A fitted model's guesses for possibly hypothetical materials (not simulated directly):

| Compound | Space group | Theory | Remark | Result |
|---|---|---|---|---|
| MnFeBiO6 | No. 102 | ML-r2SCAN+U | - | estimated energy band gap 0.53 eV |
| KCuCoO2 | No. 4 | ML-r2SCAN+U | - | enthalpy of formation -1.11 eV/atom |
| In0.3125Ga0.6875As0.375P0.625/GaAs0.5625P0.4375 on Ge(110) | - | ML-HSE06 + SOC | this method failed a lab check | conduction band step from the first layer to the second layer 0.09 eV |
| U2PaC6 | No. 139 | ML-r2SCAN, quasi-harmonic to first order | - | average linear CTE at 300 K (r2SCAN) 6.9 ppm/K |